compound	space group	theory	imaginary part of the relative permittivity at 633 nm
CrCu2Se5Sr4	P3m1	ML-r2SCAN+rVV10	2
P2PdSr2	C2/m	ML-DFT-r2SCAN	8
Au3Sn2Te2	C2/m	ML-r2SCAN+rVV10	24
AgGe2Sr	Pnma	ML-DFT-r2SCAN	13
HfFeNiZn	F-43m	ML-DFT-r2SCAN	15
La2Mg3	Cm	ML-DFT-r2SCAN	19
CuIn4MnS8	R3m	ML-DFT-r2SCAN	1
BLa2Rh4Zn2	I4/mmm	ML-DFT-r2SCAN	20
Ag5Al4	I4/mmm	ML-DFT-r2SCAN	23
FePt2V3	P4/mmm	ML-DFT-r2SCAN	31
In4MoTa2	P-1	ML-DFT-r2SCAN	26
V4W5Zn	P4/mmm	ML-DFT-r2SCAN	26
Zr2RhGe	Cmmm	ML-DFT-r2SCAN	21
Bi2EuPd4Sc4	Pc	ML-DFT-r2SCAN	18
CuPdSc4	P2/c	ML-DFT-r2SCAN	15
Y2ZnPd3Al4	P-4m2	ML-DFT-r2SCAN	9
AuMo4O5	P4/mmm	ML-DFT-r2SCAN	13
As2Fe4Nb	Cmmm	ML-DFT-r2SCAN	22
Co2La3Pd	P4/mmm	ML-DFT-r2SCAN	24
AsS2Sc6Te3	C2/m	ML-DFT-r2SCAN	9
CaRhGa	Pnma	ML-DFT-r2SCAN	18
Ni3PdY4	Pmm2	ML-DFT-r2SCAN	20
Zr15Zn9Ni6Te2Ir4	P-62m	ML-DFT-r2SCAN	22
Zn2TiGa	P4/mmm	ML-DFT-r2SCAN	18
FeInGa	F-43m	ML-DFT-r2SCAN	21
Ag2HfZn3	P4/mmm	ML-DFT-r2SCAN	11
C2STeTh4	P-6m2	ML-DFT-r2SCAN	7
Al6Cr2Rh9	P4mm	ML-DFT-r2SCAN	21
Cu4Mg3P4	Immm	ML-DFT-r2SCAN	8
MnMo7Si12Sn4Ta8	Pmc21	ML-DFT-r2SCAN	23
AlBa2Mg16	R3m	ML-DFT-r2SCAN	19
BiCa8Pt2	C2/m	ML-DFT-r2SCAN	11